Crystal; Symmetry; Functional; Work function [eV]
Nb3Si(110) surface; P4_2/n; ML-r²SCAN+rVV10; 3.7
NdPt4In(100) surface; F-43m; ML-DFT (r2SCAN); 3.4